Q: What does ML-r2SCAN+rVV10 give for tetragonal Si3O4N2H2 [I-42m]?
A: The effective mass (holes) is 4.8 mₑ.

Task: estimate the ML-r2SCAN+U result for cubic Mn10Ti3Zr5Hf2O30 [Fm-3].
Answer: effective mass (holes) 9.1 mₑ